Output of a DFT surrogate for known or invented materials (not first-principles results):

[ML-r²SCAN] ZrNb2ON4 (space group Pm): hole effective mass = 1.24 m0
[ML-HSE] O12Se2TeY2 (space group No. 146): optical dielectric constant = 2.73
[ML-BEEF-vdW, on RPBE's structures] Co9W4 (1 1 -1) surface (space group No. 15): energy of adsorption E_ad of sulfur at the BEEF-vdW level = -2.66 eV
[ML-r2SCAN+rVV10 with HSE06 band edges] RbNdO2(0001)/CaSnF6(11-20) interface (remark: 4f levels left out): valence band offset (film relative to the substrate) = 6.69 eV
[ML-r2SCAN+rVV10] AsCa4F2P (space group No. 10): electron effective mass m* = 0.48 m0
[ML-r2SCAN+rVV10 with HSE06 band edges] film of Bi(0001) on ZnSe(111)A (remark: this method failed a lab check): φ_Bn = 1.32 eV
[ML-r²SCAN] GaGeLiN4Si (space group No. 7): total (electronic + ionic) dielectric constant = 8.9
[ML-r2SCAN+rVV10] Be2MgTe5Zn2 (space group No. 4): predicted band-gap energy = 2.55 eV
[ML-HSEsol] Ta2Te4O13 (space group Pc): predicted band-gap energy = 4.17 eV
[ML-r²SCAN] ZrB2/AlN(10-10) contact: interface energy per unit area = 2.98 J/m2
[ML-r2SCAN+rVV10] PbS32Sn15 (02-21) surface (space group No. 166): surface energy = 0.51 J/m2
[ML-r²SCAN] H4Ta4Y (space group No. 87): predicted band-gap energy = 0.00 eV
[ML-r²SCAN] CdIr/HfO2 stack (remark: a learned potential made the glass): unrelaxed interfacial separation energy per unit area = 0.88 J/m2
[ML-r²SCAN] Li2AlBS4 (space group I-4): total (electronic + ionic) dielectric constant = 7.0
[ML-r²SCAN] FeTh5 (1 0 0) surface (space group No. 65): surface energy = 1.12 J/m2
[ML-r²SCAN] Ta5Si3/GaN(0001) contact: interface energy per unit area = 2.12 J/m2